Bear in mind that Ta2CoS6 has an ML-estimated thermal conductivity κ of 6.2 W m⁻¹ K⁻¹.

Exercise 4. Use the fact that the ML-estimated thermal conductivity λ of Eu3Al5S12 is 0.025 W/(cm K).

Datasheet — Ba4Si3Te10
ML-estimated thermal conductivity ........ 1.0 W/(m K)

At 300 K, SnTe3P (P-3, No. 147) has an ML-estimated thermal conductivity λ of 0.66 W/(m K).

Moreover, Sr0.0055Pb0.5465Zn0.273Ba0.175F2 has an ML-estimated total thermal conductivity of 0.56 W/(m K).

Under ambient conditions, Zn2InSn2Sb2As3 has an ML-estimated thermal conductivity of 0.323 W/(m K).

<!-- MnB2Cl8 ML-estimated thermal conductivity λ: 1.4 W/(m K) -->

Room-temperature ML-estimated total thermal conductivity of KBAs2O7: 0.0072 W/(cm K)

IIRC the ML-estimated thermal conductivity κ of Ba4MoN4Cl2 is around 1.46 W/m·K.

Keep in mind that the ML-estimated thermal conductivity of Cd0.86Hg0.14Te is 0.017 W/(cm K).

A: Zr0.43Y0.57O1.926 has an ML-estimated thermal conductivity of 1.86 W/(m K).

pretty sure the ML-estimated total thermal conductivity of ZrZnN2 is 0.21 W/(cm K)